Surrogate-model predictions

compound & space group & system & functional & result \\
\hline
wurtzite gallium mononitride & - & pair made of a vanadium interstitial defect and interstitial Ga & estimated HSE06 hybrid DFT & binding energy (positive if they attract) (Ga_i(+1) + vanadium_i(+2) → Ga_i–vanadium_i(+3)) 0.27 eV \\
HfO2 & Pca21 & Cd_Hf substitution next to a vacancy on the O site & estimated HSE06 & charge-neutral pair binding energy 7.12 eV \\
4H-SiC & - & Si on C's site next to interstitial Fe & ML-predicted HSE06 & defect-pair binding energy for Si_C(0) + Fe_i(+1) → Si_C–Fe_i(+1) 0.55 eV \\
bromellite (BeO) & - & complex of a K atom occupying a Be lattice site and the vanadium interstitial & estimated HSE06 & binding energy (K$_{\mathrm{Be}}^{-}$ + vanadium$_{\mathrm{i}}^{2+}$ ⇌ (K$_{\mathrm{Be}}$-vanadium$_{\mathrm{i}}$)$^{+}$, positive means attraction) 2.21 eV \\
wurtzite AlN & P63mc & nearest-neighbor pair of a Cl interstitial and substitutional Sn on the Al sublattice & ML-predicted HSE06 & pair binding energy (Sn_Al(-1) + Cl_i(-1) → Sn_Al–Cl_i(-2)) 0.37 eV \\
fluorite CaF2 & - & complex of Sr on the Ca site and the F vacancy & ML-predicted HSE06 & binding energy (positive if they attract) (Fermi level at mid-gap) 0.08 eV \\
anatase TiO2 & I41/amd & Se substituting for O in the first coordination shell of one Ga atom in place of a host Ti atom & estimated HSE06 & neutral binding energy 1.42 eV \\
h-BN & - & complex of Li at a B site and interstitial K & ML-HSE06 & complex binding energy, Li_B(0) + K_i(+1) → Li_B–K_i(+1) 1.88 eV \\
theta-Al2O3 & - & 1NN complex of the Re_Al substitutional defect with the V_O defect & ML-predicted HSE06 & defect-pair binding energy for Re_Al(+1) + v_O(+1) → Re_Al–v_O(+2) 0.48 eV \\
2H-MoS2 & P63/mmc & interstitial O next to interstitial vanadium (V, which isn't a vacancy) & estimated hybrid DFT (HSE06) & pair binding energy (O$_{i}$ (q = 0) + vanadium$_{i}$ (q = +2) ⇌ (O$_{i}$-vanadium$_{i}$) (q = +2), energy released on pairing) 0.26 eV \\
β-Ga2O3 & - & K at a site normally held by Ga immediately neighbouring an interstitial O atom & ML-predicted HSE06 & binding energy (attraction positive) for K_Ga(0) + O_i(+1) → K_Ga–O_i(+1) 1.36 eV \\
β-Si3N4 & - & Ge on Si's site next to Li on Si's site & ML-predicted HSE06 & binding energy (positive if they attract) (Ge_Si(0) + Li_Si(-2) → Ge_Si–Li_Si(-2)) 0.05 eV \\
wurtzite ZnO & - & Be on Zn's site next to C on O's site & estimated HSE06 & binding energy of the neutral pair 0.13 eV \\
zinc-blende ZnSe & - & S at a site normally held by Se directly beside a single Li atom replacing Zn & ML-HSE06 & binding energy, neutral complex from neutral partners 0.18 eV \\
monoclinic ZrO2 & - & gallium in place of one zirconium atom next to a V_Zr vacancy & surrogate HSE06 & binding energy (positive if they attract) (Ga_Zr(-1) + v_Zr(-2) → Ga_Zr–v_Zr(-3)) 0.52 eV \\
alpha-quartz SiO2 & P3221 & interstitial Cr atom and the Si vacancy on neighbouring sites & estimated HSE06 & energy released by the reaction v_Si(-4) + Cr_i(0) → v_Si–Cr_i(-4) 2.37 eV \\
zinc-blende AlAs & - & N_As-Si_Al complex & estimated HSE06 & neutral binding energy 0.18 eV \\
HfZrO4 & Pc & complex of a Be_Zr substitution and rhenium substituting for hafnium, an ordered alloy & surrogate HSE06 & complex binding energy for total charge -1 0.62 eV \\
c-Si & - & Ag-on-Si substitution and one Mn atom in an interstitial position side by side & ML-HSE06 & charge-neutral pair binding energy 2.03 eV \\
HfSiO4 & I41/amd & nearest-neighbor pair of Lu on the Hf site and a Cl atom occupying an O site & ML-HSE06 & binding energy (positive if they attract) (Cl_O(+1) + Lu_Hf(0) → Cl_O–Lu_Hf(+1)) 0.72 eV \\
zinc-blende GaAs & - & interstitial fluorine next to a Li_i interstitial & ML-estimated HSE06 & binding energy, neutral complex from neutral partners 1.79 eV \\
zircon, ZrSiO4 & - & nearest-neighbor pair of a vacant O site and an Ag atom occupying a Si site & surrogate HSE06 & E_B (neutral) 6.76 eV \\
InGaZnO4 & P2/m & nearest-neighbour configuration of the Fe-on-Ga substitution and Sb substituting for Zn, an ordered alloy & surrogate HSE06 & binding energy with the Fermi level at mid-gap 0.02 eV \\
bixbyite In2O3 & - & substitutional Al on the In site paired with an interstitial Cl atom at nearest-neighbour distance & ML-predicted HSE06 & binding energy (positive if they attract) (Al_In(0) + Cl_i(+1) → Al_In–Cl_i(+1)) 0.48 eV \\
sinoite (Si2N2O) & - & B substituting for Si adjacent to the Ag_Si substitutional defect & surrogate HSE06 & energy gain upon Ag_Si(-2) + B_Si(-1) → Ag_Si–B_Si(-3) -0.52 eV \\
tetragonal SrTiO3 & - & C_O-Sb_Sr complex & ML-estimated HSE06 & binding energy of the neutral pair 1.76 eV \\
2H-WS2 & - & Cd_W-Ga_W pair & surrogate HSE06 & defect-pair binding energy for Cd_W(-1) + Ga_W(-2) → Cd_W–Ga_W(-3) -0.23 eV \\
diamond-cubic Ge & Fd-3m & Ag on Ge's site next to Sb on Ge's site & ML-estimated HSE06 & energy gain upon Ag_Ge(-1) + Sb_Ge(+1) → Ag_Ge–Sb_Ge(0) 0.59 eV \\
SiGe, ordered as zinc blende (the real alloy is random) & - & complex of aluminum on the germanium site and substitutional oxygen on the silicon sublattice & ML-predicted HSE06 & binding energy (Fermi level at the conduction band's bottom) 0.92 eV \\
rock-salt MgO & - & F substituting for O paired with an O vacancy & ML-HSE06 & binding energy (positive if they attract) (Fermi level at the valence band's top) -0.76 eV \\
CuAu-I ordered InGaAs2 & P-4m2 & nearest-neighbor pair of an extra, interstitial Ni atom and a Nb_Ga substitution, an ordered alloy & ML-estimated HSE06 & binding energy (Fermi level at the valence band's top) -0.07 eV \\
rutile GeO2 & - & vacancy of O next to interstitial Li & ML-predicted HSE06 & E_B (neutral) 0.69 eV \\